Neural-network predictions for materials that may not exist (not calculations).

GaSb–AlAs1−xPx (x = 0.25) heterointerface grown on ZnSe(001); ML-HSE06 with spin–orbit coupling (remark: this method failed a lab check); CBM of AlAs0.75P0.25 relative to GaSb -0.2 eV
non-crystalline Hf37.1Al2.8O23.4N36.7; ML-r2SCAN (remark: a learned potential made the glass); static k value 25
Dy2O3 (Ia-3), Sr on Dy's site, in the growth that favours it most; ML-r²SCAN with HSE06 band edges (remark: further charges may be stable); defect formation energy at mid-gap 0.0 eV
Ba2SrWO6 (#225); ML-r2SCAN (remark: without LO-TO splitting); highest phonon wavenumber at q = 0 (without LO–TO splitting) 834 cm⁻¹
In0.6875Al0.1875Ga0.125P/In0.0625Al0.75Ga0.1875As0.3125P0.6875 on GaAs(001); ML-HSE06 with spin–orbit coupling (remark: this method failed a lab check); VBM of In0.6875Al0.1875Ga0.125P relative to In0.0625Al0.75Ga0.1875As0.3125P0.6875 0.1 eV
Pd2SbTe6 (#148); ML-HSE06; predicted electronic band gap 0.0 eV
R-3m CuGaO2(01-12) on Ia-3 Y2O3(110); ML-r²SCAN+rVV10 with HSE06 band edges; VBM of CuGaO2 relative to Y2O3 1.7 eV
NiSi2(111) on HfGeTe4(010); ML-r²SCAN+rVV10 with HSE06 band edges (remark: this method failed a lab check); Schottky barrier Φ_n 0.4 eV